Rough figures, taken from calculations and perturbed at random

We ran approximate r²SCAN on Ga migration by the vacancy mechanism in ZnO (P63mc) (wurtzite, on Zn's site, paired with a vacancy of Zn, charge -1) and found that its (0 0 1) in-plane migration barrier is 1.78 eV.
We ran approximate r²SCAN on migration of the tin interstitial in YF3 (Pnma, orthorhombic) (orthorhombic, neutral) and found that its [0 1 0] migration barrier is 0.43 eV.